compound  space group  theory  enthalpy of formation [eV per atom]
AuZr4C2P  P-6m2  ML-r²SCAN  -1.00